Estimated by a model fitted to DFT

surrogate DFT-HSE06 run on sinoite (disilicon dinitride oxide), S_O-F_O associate (remark: shallow levels aren't counted) finished: (+/2+) thermodynamic transition level below the conduction band edge = 6.31 eV
ML-predicted DFT-HSE06 run on ordered Hf0.5Zr0.5O2 (Pc), Sr_Hf-Ag_Zr associate, ordered alloy phase finished: complex binding energy (positive means attraction) for Fermi level at the conduction band minimum = -0.63 eV
surrogate DFT-HSE06 run on α-alumina, Fe_Al-C_O associate finished: complex binding energy (positive means attraction) for (C_O–Fe_Al)^2- formed from C_O^- + Fe_Al^- = 0.2 eV
estimated DFT-HSE06 run on zinc-blende GaAs (F-43m), Ca on Ga's site next to Ga on As's site finished: complex binding energy (positive means attraction) for (Ca_Ga–Ga_As)^+ formed from Ca_Ga^- + Ga_As^+ + h⁺ = 0.85 eV